Sc6Mg5Ag (Cmmm) by ML-r2SCAN meta-GGA => predicted Eg 0.0 eV
KPO3 (No. 148) by ML-r2SCAN meta-GGA => clamped-ion dielectric permittivity ε(∞) 2.5